Properties predicted by machine learning for known or invented materials:

formula; symmetry; case; theory; remark; result
CaZrGeO5; P-1, triclinic; germanium-site gallium, in the growth regime where the defect forms most readily; ML-r²SCAN with HSE06 band edges; further charges may be stable; energy of formation for net charge 0 with the electron chemical potential at the VBM 1.94 eV
NbGaO4; P-1, triclinic; -; ML-r²SCAN + SOC; -; valence-band spin-splitting constant 0.0000 eV Å